Surrogate-model predictions

* monoclinic HfO2, magnesium replacing a hafnium atom paired with interstitial nickel: ML-predicted HSE06 fixed-charge binding energy (q = 0) 1.94 eV